Estimated by a model fitted to DFT

1. SiC, vacancy-mediated K_C (V_C partner), q = +1, 3C: ML-predicted r2SCAN migration enthalpy 4.95 eV
2. ferroelectric orthorhombic HfO₂, vanadium interstitial defect paired with Cd incorporated on the Hf sublattice: ML-hybrid DFT (HSE06) (remark: shallow levels aren't counted) transition level ε(+/0) measured from the VBM 3.13 eV